Predictions of a model fitted to DFT

ML-r²SCAN+rVV10 gives C₄H₆AgN₃ (Pna2₁) (temperature: 300) an isotopically pure average lattice thermal conductivity at room temperature (r2SCAN, BTE) of 1.2 W/m·K.

ML-r2SCAN meta-GGA predicts that Ti$_{3}$Ge$_{7}$O$_{20}$ (Cmmm, orthorhombic) has an isotopically pure average lattice thermal conductivity at room temperature (r2SCAN, BTE) of 19 W/m·K.

ML-r2SCAN meta-GGA predicts that WCu$_{3}$RaO$_{8}$ (P1, triclinic) (at 300 K) has a monoisotopic lattice thermal conductivity of 3.1 W/m·K.

ML-r2SCAN meta-GGA gives LaFeSb2WO9 (P-31m) (at 300 K) a monoisotopic lattice thermal conductivity of 2.3 W/m·K.

ML-r2SCAN meta-GGA gives Pr$_{3}$Cl$_{2}$O$_{3}$F (P2$_{1}$3, cubic) (at 300 K) a monoisotopic lattice thermal conductivity of 2.5 W/m·K.

ML-r2SCAN meta-GGA gives Cs$_{3}$AsS$_{4}$ (cesium tetrathioarsenate) (Pnma, orthorhombic) an isotopically pure average lattice thermal conductivity at room temperature (r2SCAN, BTE) of 0.31 W/m·K.

ML-r2SCAN meta-GGA gives BaSiAs$_{2}$ (I$\bar{4}$2d, tetragonal) an isotopically pure average lattice thermal conductivity at room temperature (r2SCAN, BTE) of 1.5 W/m·K.

ML-r2SCAN meta-GGA predicts that Ag2MgGeS4 (Pmn21) (temperature: 300) has an isotopically pure average lattice thermal conductivity at room temperature (r2SCAN, BTE) of 0.9 W/m·K.

ML-r2SCAN meta-GGA gives AuNaSbAs (Pna2$_{1}$, orthorhombic) (temperature: 300) an isotopically pure average lattice thermal conductivity at room temperature (r2SCAN, BTE) of 0.7 W/m·K.

ML-r2SCAN meta-GGA gives PbUTe2O8 (P21/c) (at 300 K) a monoisotopic lattice thermal conductivity of 1.4 W/m·K.

ML-r²SCAN+rVV10 gives BeCdS$_{2}$ (Pca2$_{1}$, orthorhombic) an isotopically pure average lattice thermal conductivity at room temperature (r2SCAN, BTE) of 8 W/m·K.

ML-r2SCAN meta-GGA predicts that TlLaGe$_{3}$Te$_{3}$O$_{2}$ (P$\bar{1}$, triclinic) has an isotopically pure average lattice thermal conductivity at room temperature (r2SCAN, BTE) of 0.6 W/m·K.

ML-r²SCAN+rVV10 gives MgIn10Se16 (P-4m2) (temperature: 300) an isotopically pure average lattice thermal conductivity at room temperature (r2SCAN, BTE) of 2.3 W/m·K.

ML-r2SCAN meta-GGA predicts that Al$_{2}$BeSi$_{2}$TeAs$_{2}$ (Imm2, orthorhombic) (at 300 K) has a monoisotopic lattice thermal conductivity of 42 W/m·K.

ML-r2SCAN meta-GGA gives ZnSnP$_{2}$ (zinc tin phosphide) (Pna2$_{1}$, orthorhombic) (temperature: 300) an isotopically pure average lattice thermal conductivity at room temperature (r2SCAN, BTE) of 43 W/m·K.

ML-r²SCAN+rVV10 gives Zr$_{3}$Zn$_{3}$H$_{8}$C$_{14}$S$_{13}$ (Pnma, orthorhombic) (temperature: 300) an isotopically pure average lattice thermal conductivity at room temperature (r2SCAN, BTE) of 1.6 W/m·K.

ML-r²SCAN+rVV10 gives Sc$_{2}$GeI$_{2}$ (R$\bar{3}$m, rhombohedral) (at 300 K) a monoisotopic lattice thermal conductivity of 6 W/m·K.

ML-r2SCAN meta-GGA predicts that SnSc$_{2}$O$_{5}$ (Cmcm, orthorhombic) (at 300 K) has a monoisotopic lattice thermal conductivity of 13 W/m·K.

ML-r2SCAN meta-GGA predicts that Sn$_{2}$Bi$_{2}$Au$_{3}$La$_{3}$ (I2$_{1}$3, cubic) (temperature: 300) has an isotopically pure average lattice thermal conductivity at room temperature (r2SCAN, BTE) of 1.2 W/m·K.

ML-r2SCAN meta-GGA predicts that SrIn$_{2}$P$_{4}$O$_{14}$ (C2/c, monoclinic) (at 300 K) has a monoisotopic lattice thermal conductivity of 1.4 W/m·K.

ML-r2SCAN meta-GGA gives Ga$_{2}$AgRbO$_{4}$ (I$\bar{4}$, tetragonal) an isotopically pure average lattice thermal conductivity at room temperature (r2SCAN, BTE) of 1.4 W/m·K.

ML-r2SCAN meta-GGA predicts that TiCa$_{16}$Si$_{7}$O$_{32}$ (P1, triclinic) (at 300 K) has a monoisotopic lattice thermal conductivity of 1.6 W/m·K.

ML-r2SCAN meta-GGA gives K3Ta2AsS11 (Cc) (at 300 K) a monoisotopic lattice thermal conductivity of 0.5 W/m·K.

ML-r2SCAN meta-GGA predicts that Ag$_{4}$ScZr$_{4}$Ce$_{3}$S$_{16}$ (Immm, orthorhombic) has an isotopically pure average lattice thermal conductivity at room temperature (r2SCAN, BTE) of 1.1 W/m·K.